Values estimated by a neural network for materials that may not exist (not calculations).

[ML-r²SCAN] MgPdSc2Sb4 in Amm2: formation energy = -0.64 eV per atom
[ML-r²SCAN] Y4Sc4Ge4Ru3 in C2221: formation energy = -0.80 eV per atom
[ML-r²SCAN] Bi7MoV6 in P-6: formation energy = 0.06 eV per atom
[ML-GGA-PBEsol] LiBa4CaSi8Ga4O28 in Fmm2: formation energy = -2.70 eV per atom
[ML-r²SCAN] RhPdCu7Co5Zn7Mg5 in Fmmm: formation energy = -0.12 eV per atom
[ML-HSE] Ba3TmNb3O12 in R-3m: formation energy = -3.10 eV per atom
[ML-r²SCAN] AgCu4Zn11ZrY2 in R3m: formation energy = -0.25 eV per atom
[ML-r²SCAN+rVV10] C6H4CoN4O2 in P1: formation energy = -0.14 eV per atom
[ML-r²SCAN] W3N2P in P6_3/mmc: formation energy = -0.27 eV per atom
[ML-HSE] Ba2MgTe3 in Pnma: formation energy = -1.70 eV per atom
[ML-HSE] ordered BaSiAs0.5P1.5 in C2: formation energy = -0.79 eV per atom
[ML-r²SCAN+rVV10] USr2Na3S6 in C2/m: formation energy = -1.90 eV per atom